These calculated values have been blurred a little, so none is exact.

The entry for In2Se3-oct on GeSe (remark: unreliable, as it has next to no gap; this method failed a lab check: barrier for holes) records the approximate r2SCAN+rVV10 with HSE06 band edges Ev(GeSe) - Ev(In2Se3-oct) as 1.5 eV.
Turning to In2Se3-tet/hafnium trisulfide bilayer (remark: this method failed a lab check: barrier for holes), the approximate r2SCAN+rVV10 with HSE06 band edges Ev(HfS3) - Ev(In2Se3-tet) amounts to about -1.2 eV.
Based on approximate r2SCAN+rVV10 with HSE06 band edges, the Ev(MoS2) - Ev(InSe) for indium monoselenide/molybdenum disulfide bilayer (remark: this method failed a lab check: barrier for holes) is estimated at about 0.1 eV.
For a system consisting of bismuth selenide/gallium(II) sulfide bilayer (remark: this method failed a lab check: barrier for holes), the approximate r2SCAN+rVV10 with HSE06 band edges Ev(GaS) - Ev(Bi2Se3) is -0.34 eV.
This section concerns CaFI on BiI3 (remark: this method failed a lab check: barrier for holes), whose Ev(BiI3) - Ev(CaFI) in approximate r2SCAN+rVV10 with HSE06 band edges is -0.07 eV.
For reference, the approximate r2SCAN+rVV10 with HSE06 band edges Ev(MoS2) - Ev(SnSe) for SnSe on MoS2 (remark: this method failed a lab check: barrier for holes) is -1.59 eV.
Method: approximate r2SCAN+rVV10 with HSE06 band edges; property: Ev(ZrS2) - Ev(PbI2); structure: lead iodide/zirconium disulfide bilayer (remark: this method failed a lab check: barrier for holes); value: about -0.4 eV.
The table lists the approximate r2SCAN+rVV10 with HSE06 band edges Ev(WTeS) - Ev(PtSeTe) for PtSeTe/WTeS bilayer (remark: this method failed a lab check: barrier for holes) as -1.02 eV.
Modelling platinum ditelluride/molybdenum diselenide bilayer (remark: this method failed a lab check: barrier for holes) with approximate r2SCAN+rVV10 with HSE06 band edges, one finds that the Ev(MoSe2) - Ev(PtTe2) is -0.56 eV.
[approximate r2SCAN+rVV10 with HSE06 band edges] The Ev(PtSe2) - Ev(Mo0.75W0.25S2) for Mo0.75W0.25S2/platinum diselenide bilayer (remark: this method failed a lab check: barrier for holes) is about -0.06 eV.
For the Ev(PtS2) - Ev(Mo0.25W0.75S2) for Mo0.25W0.75S2/platinum disulfide bilayer (remark: this method failed a lab check: barrier for holes), the approximate r2SCAN+rVV10 with HSE06 band edges value is about -0.67 eV.
Density functional theory with approximate r2SCAN+rVV10 with HSE06 band edges puts the Ev(WTeSe) - Ev(Mo0.75W0.25Te2) for Mo0.75W0.25Te2 on WTeSe (remark: this method failed a lab check: barrier for holes) at about -0.51 eV.
We report the approximate r2SCAN+rVV10 with HSE06 band edges Ev(phosphorene) - Ev(PtTeS) for PtTeS/phosphorene bilayer (remark: unreliable, as it has next to no gap; this method failed a lab check: barrier for holes) as about 1.2 eV.
